GaBiAg₂Fe₄ [P-62m]; ML-r2SCAN meta-GGA; energy of cohesion 3.5 eV atom⁻¹